Predictions of a model fitted to DFT for materials that may not exist.

| crystal | symmetry | theory | average linear CTE at 300 K (r2SCAN) [10⁻⁶/K] |
|---|---|---|---|
| Ni₄BaSb₂ | R3̄m, no. 166 | ML-r2SCAN, quasi-harmonic to first order | 15 |